Approximate values from a learned model:

Formula, Space group, Functional, Remark, Result
tin telluride Sn9Te10, "P4/mmm, tetragonal", ML-r2SCAN+rVV10, -, estimated band gap 0.00 eV
yttrium scandium lead oxide Y4Sc3Pb3O5, "I4/mmm, tetragonal", ML-r2SCAN+rVV10, -, estimated band gap 0.00 eV
"interface of Ge with Zn0.1875Mg0.8125S, strained to Zn0.375Cd0.25Mg0.375Se (001)", -, ML-HSE06+SOC, this method failed a lab check, hole barrier from the first layer into the second 2.41 eV
orthorhombic Sr3GeO (100) covered by orthorhombic GeSe (100), -, ML-r2SCAN+rVV10 with HSE06 band edges, -, valence offset (film less substrate) -1.15 eV